According to ML-r2SCAN, ZrNiIr (P63/mmc) has a ΔEf of -0.67 eV per atom.
According to ML-r²SCAN with hybrid band edges, gallium nitride covered by a-Ge₀.₆Sr₀.₄O₁.₁₆N₀.₂₉ (remark: a learned potential made the glass; this method failed a lab check) has a barrier height for electrons going from GaN to Ge₀.₆Sr₀.₄O₁.₁₆N₀.₂₉ of 1.11 eV.
At the ML-r2SCAN level, Al₂Pd₂NiK₅ (R-3m, rhombohedral) shows a bulk modulus B of 11.7 GPa.
At the ML-PBEsol level, the (001) facet of La₃CAs (P4mm, tetragonal) shows a surface energy per unit area of 0.60 J m-2.
According to ML-r2SCAN, glassy silicon tantalum lead oxide (Ta/(Si+Ta+Pb) = 0.4, Pb/(Si+Ta+Pb) = 0.04) (remark: a learned potential made the glass) has a total dielectric constant (electronic + ionic) of 8.3.
At the ML-HSE06 + SOC level, the InₓGa₁₋ₓSb (x = 0.5)/Zn₀.₆₈₇₅Cd₀.₁₈₇₅Mg₀.₁₂₅S₀.₇₅Te₀.₂₅ heterojunction (substrate: Ge(110)) (remark: this method failed a lab check) shows a barrier height for electrons going from In₀.₅Ga₀.₅Sb to Zn₀.₆₈₇₅Cd₀.₁₈₇₅Mg₀.₁₂₅S₀.₇₅Te₀.₂₅ of 0.42 eV.
At the ML-r²SCAN+rVV10 with HSE06 band edges level, the interface between zirconium (0001) and lanthanum phosphate (001) (monazite type) shows a Schottky barrier Φn of 2.33 eV.
At the ML-r2SCAN level, the (114) facet of Co₂TaZr₂ (I4/mmm, tetragonal) shows a WF of 3.74 eV.
According to an ML model of a dielectric-dependent hybrid + SOC, the LaₓY₁₋ₓScO₃ (x = 0.5)/silver antimonate heterojunction (substrate: BiAl₀.₂₅Sc₀.₇₅O₃(001)) (remark: this method failed a lab check) has a barrier height for holes going from La₀.₅Y₀.₅ScO₃ to AgSbO₃ of -0.72 eV.
According to ML-r²SCAN+rVV10, YU₂Cs₂B₃ (P3m1, trigonal) has a ΔEf of -0.05 eV per atom.
According to ML-r²SCAN+rVV10, the (110) facet of Bi₂MgBa₂ (Cmc2₁, orthorhombic) has a valence band maximum below the vacuum level of 3.31 eV.
At the ML-r²SCAN+rVV10 level, bilayer Pd3Pb2Te2 (remark: this method failed a lab check) shows a work of separation W_sep of 0.572 J m-2.
According to ML-r²SCAN with HSE06 band edges, the IrGe/SiGe (001) metal-semiconductor junction (remark: this method failed a lab check) has a Schottky barrier Φn of 0.83 eV.
According to ML-DD-RSH-CAM, Ca on Dy's site in Dy2ZnTe4 (Pnma) (remark: further charges may be stable; 4f levels left out) has a (0/-) thermodynamic transition level above the valence band edge of 0.02 eV.
At the ML-r2SCAN level, the (101) facet of ordered Sr₀.₅Ba₀.₅ZnO₂ (P2₁/m, monoclinic) shows a surface energy per unit area of 0.80 J m-2.
At the ML-r2SCAN level, TaTbGe (Pnma, orthorhombic) (remark: 4f levels left out) shows an estimated band gap of 0.00 eV.